Task: estimate the ML-r2SCAN result for Ca5Nb4O15(0001) surface (P321).
Answer: ionization potential 5.81 eV

Task: estimate the ML-r2SCAN result for Co2Cr2Y (P2/m) (remark: without LO-TO splitting).
Answer: top optical phonon 301 cm⁻¹

Q: What does ML-r²SCAN+rVV10 give for BaBiO6SbSr (R3)?
A: The predicted band gap is 2.50 eV.

Q: What does ML-HSE06+SOC give for the Al0.875Ga0.125As/Al0.8125Ga0.1875As heterojunction (substrate: GaAs(110)) (remark: this method failed a lab check)?
A: The electron barrier from the first layer into the second is 0.03 eV.

Task: estimate the ML-r²SCAN with HSE06 band edges result for a ScAs/GaN (10-10) Schottky junction (remark: this method failed a lab check).
Answer: electron barrier 1.00 eV

Task: estimate the ML-r2SCAN result for a Nb3Ga/CdSe (000-1) Schottky junction.
Answer: interface energy 0.13 J/m²

Task: estimate the ML-r²SCAN+rVV10 with HSE06 band edges result for the CuTe (001)/GeSb2Se4 (0001) [R-3m] interface (remark: this method failed a lab check).
Answer: electron barrier 0.18 eV

Q: What does ML-r²SCAN and r²SCAN+rVV10 give for AgBaSb (P63/mmc)?
A: The static permittivity is 20.2.

Task: estimate the ML-r2SCAN result for Fe3GeNbTa (I4/mmm).
Answer: energy of formation -0.09 eV per atom

Task: estimate the ML-r2SCAN result for Cr5Mn5Pb2Pt5Zn3 (R3m).
Answer: plasma frequency 2.61 eV

Q: What does ML-RPBE give for the (001) surface of RuZnP (Pnma)?
A: The adsorption energy of H by RPBE is -0.17 eV.

Q: What does ML-r2SCAN give for Cu7GaIr3PtY4 (C2/m)?
A: The bulk modulus is 134 GPa.

Task: estimate the ML-r2SCAN result for amorphous Ga24As30Co16Se30 (remark: a learned potential made the glass).
Answer: static dielectric constant 15.0

Q: What does ML-r2SCAN give for amorphous Al42Hf39Ti19 oxide (remark: a learned potential made the glass)?
A: The static dielectric constant is 16.0.

Task: estimate the ML-r²SCAN+rVV10 with HSE06 band edges result for a germanium dopant on a phosphorus site in InP (F-43m) (defect formation energy minimized over growth conditions) (remark: further charges may be stable).
Answer: formation energy with Fermi level in mid gap 0.76 eV

Q: What does ML-r²SCAN+rVV10 with HSE06 band edges give for the NaF (100)/MnF2 (100) interface?
A: The valence offset (film less substrate) is -2.70 eV.

Task: estimate the ML-r2SCAN result for IrScZn (P-62m).
Answer: plasma frequency 3.58 eV

Task: estimate the ML-r²SCAN+rVV10 result for B2C7Mg2O3Si6(11-20) surface (P-3m1).
Answer: ionization potential 4.90 eV

Q: What does ML-PBEsol give for Be8CoFe2Mn(110) surface (P-4m2)?
A: The surface energy is 3.00 J/m².

Q: What does ML-HSE06+SOC give for the ZnSe/InP heterojunction (substrate: In0.25Al0.75As(001)) (remark: this method failed a lab check)?
A: The electron barrier from the first layer into the second is -0.30 eV.

Q: What does ML-r2SCAN give for Bi6CrO12 (R-3)?
A: The hole mass is 1.32 m_e.

Task: estimate the ML-HSE06 result for Al2MgTe4 (Aem2).
Answer: predicted band gap 2.05 eV

Q: What does ML-r²SCAN with HSE06's shift give for amorphous Si33.5Ga5.9O30.3N30.3 (remark: a learned potential made the glass; this method failed a lab check)?
A: The predicted Tauc gap is 4.64 eV.

Task: estimate the ML-r²SCAN+rVV10 result for Ca3Cu2F17Na4Tl(10-1) surface (P21/m).
Answer: ionization potential 6.69 eV

Task: estimate the ML-r2SCAN result for amorphous Si63Ta28Al9 oxynitride with 39% N (remark: a learned potential made the glass).
Answer: predicted gap with tail states 2.44 eV

Task: estimate the ML-r²SCAN+rVV10 with HSE06 band edges result for the LiF (100)/Ca3SiO (001) interface.
Answer: valence offset (film less substrate) -7.25 eV

Task: estimate the ML-HSE06 result for I on O's site in PdSeO3 (P21/m) (remark: further charges may be stable).
Answer: transition level above valence band (0/-1) 1.97 eV

Q: What does ML-r²SCAN+U give for Au2FeO7Sc3 (R3m)?
A: The shear modulus is 47.1 GPa.

Q: What does ML-HSE06 give for amorphous arsenic-antimony-selenium (18 at.% As, 18 at.% Sb and 64 at.% Se) (remark: a learned potential made the glass)?
A: The predicted gap without tail states is 1.87 eV.

Task: estimate the ML-r2SCAN result for Cr3Ga on CdSe(0001).
Answer: interface energy 1.29 J/m²

Task: estimate the ML-r2SCAN result for CoCuPt2(111) surface (P4/mmm).
Answer: work function 5.16 eV

Task: estimate the ML-r2SCAN result for CoLa on amorphous ZrO2 (remark: a learned potential made the glass).
Answer: unrelaxed work of separation 3.03 J/m²